Surrogate-model predictions

ML-estimated HSE06 predicts that the Sr_Hf-W_Hf complex in polar orthorhombic HfO2 has a binding energy evaluated at the host's own trapped hole's level of -0.24 eV. ML-predicted HSE06 predicts that N substituting for Si with substitutional S on the C site as its nearest neighbour in 4H-SiC has a pair binding energy (N_Si(0) + S_C(+2) → N_Si–S_C(+2)) of 1.25 eV. surrogate HSE06 gives the first-neighbour pair formed by C occupying one O site and one Be atom in place of a host Al atom in α-Al2O3 a pair binding energy (Be_Al(-1) + C_O(-1) → Be_Al–C_O(-2)) of -0.66 eV.